Surrogate-model predictions for materials that may not exist.

crystal	symmetry	system	method	remark	result
Mg6NbPd4Pt	P4mm	-	ML-r2SCAN	-	bulk modulus B 103 GPa
Co(TiO)₂(PO₄)₂	P2₁/c	T = 300 K	ML-r²SCAN+U	-	lattice thermal conductivity without isotope scattering 4.8 W/m-K
Al₀.₃₇₅In₀.₆₂₅P/In₀.₁₂₅Ga₀.₈₇₅As₀.₆₈₇₅P₀.₃₁₂₅ interface, (001) orientation, at the in-plane lattice constant of GaAs	-	-	ML-HSE06 + SOC	this method failed a lab check	barrier height for electrons going from In₀.₆₂₅Al₀.₃₇₅P to In₀.₁₂₅Ga₀.₈₇₅As₀.₆₈₇₅P₀.₃₁₂₅ -0.26 eV
Mo on 3C-SiC(001)	-	-	ML-r2SCAN	-	interfacial energy σ 2.04 J/m2
P42/mnm CrO2(101) on P-3m1 Ni2In3(10-10)	-	-	ML-r²SCAN+rVV10	this method failed a lab check	work of separation per unit area 1.92 J/m2
CaZn₂Cr₂O₇·H₂O	Aea2	-	ML-r2SCAN	-	total (electronic + ionic) dielectric constant 10.5
Mo₃B₂(100)/BaSrTi₂O₆(110) [perovskite (100)] stack	-	-	ML-r²SCAN+rVV10	this method failed a lab check	work of separation per unit area 2.66 J/m2
interface between Fe(110) and tungsten carbide-type MoC(101̄1)	-	-	ML-r²SCAN+rVV10	this method failed a lab check	interface separation energy 4.17 J/m2
In₂TaV₃O₁₃	C2/m	-	ML-r2SCAN	-	bulk modulus B 85 GPa
Pmn21 Ag3PSe4(010) on Pmn21 Cu2CdSiS4(010)	-	-	ML-r²SCAN+rVV10	this method failed a lab check	work of separation per unit area 0.42 J/m2
RbBaPaO₄	I4mm	-	ML-r²SCAN+U	-	bulk modulus B 76 GPa
HgIn₄As₄Se	R3m	-	ML-r²SCAN+rVV10	without LO-TO splitting	ω_max(Γ) 230 cm⁻¹
YCu₅(0001) contact to BaAgSb(0001)	-	-	ML-r²SCAN+rVV10 with HSE06 band edges	this method failed a lab check	electron injection barrier 0.72 eV
Ba3Al2CoO9	C2/m	(100) surface	ML-RPBE	-	DFT-RPBE adsorption energy E_ads of H -2.17 eV
KHC₄O₄Cl₂	P1	-	ML-r²SCAN+rVV10	-	total (electronic + ionic) dielectric constant 4.78
Ag₂CdGeSe₂S₂	C2	V_{S}	ML-HSE06	further charges may be stable	transition level ε(0/-) measured from the VBM 1.20 eV
LiMg₂GaS₄	I4̄2m	interstitial lithium diffusion, ion charge: 1, path: the easiest	ML-r²SCAN on a learned potential's paths	-	activation barrier for hopping 0.56 eV
monolayer PtS₂ in contact with ZrN(100)	-	-	ML-r²SCAN+rVV10	-	unrelaxed W_sep 2.12 J/m2
Si₁₈H₂₀N₈NiO₂	P1̄	-	ML-HSE06	-	estimated band gap 2.43 eV
interface between Li(110) and Al-terminated γ-LiAlO2-type LiAlO₂(101)	-	-	ML-r²SCAN+rVV10	this method failed a lab check	interface separation energy 1.79 J/m2
K6W3O8(TeO3)4	C2/c	-	ML-r2SCAN	-	estimated band gap 3.90 eV
a-Al₄₁.₇Zr₁.₇O₃₇.₉N₁₈.₇	-	-	ML-r2SCAN	a learned potential made the glass	ε_s 9.7
Al₆Cd₄Se₁₀S₃	P1̄	V_{Se}⁰, Se-rich conditions	ML-r²SCAN+rVV10	-	ΔE_f 2.81 eV
C₇H₅ClO₂Os	P2₁/c	-	ML-PBE0	without LO-TO splitting	ω_max(Γ) 3243 cm⁻¹
NiGa₂S₄ in bilayer form	-	-	ML-r²SCAN+rVV10	this method failed a lab check	separation energy per unit area 0.271 J/m2
Li₂CaZr₂N₄	R3̄m	(0001) surface	ML-r2SCAN	-	ionization potential (IP) 2.38 eV
GaSb₀.₂₅P₀.₇₅/Pb interface, (001) orientation, at the in-plane lattice constant of GaAs	-	-	ML-HSE06 + SOC	this method failed a lab check	barrier height for holes going from GaP₀.₇₅Sb₀.₂₅ to Pb -0.45 eV
dicalcium stannate	Pbam	V_{Ca}⁰, Ca-rich conditions	ML-r2SCAN	-	ΔE_f 9.88 eV
monolayer PtS₂ in contact with HfN(100)	-	-	ML-r²SCAN+rVV10 with HSE06 band edges	this method failed a lab check	electron injection barrier 1.04 eV
Bi₂ScCrO₆	P2₁/c	-	ML-r²SCAN+U	-	estimated band gap 2.55 eV
potassium vanadium trioxide	Pnma	-	ML-r2SCAN	-	average LTC at room temperature excluding isotope scattering, from r2SCAN Boltzmann transport calculations 1.26 W/m-K
interface between ScH₂ and GaAs(001)	-	-	ML-r2SCAN	-	interfacial energy σ 0.11 J/m2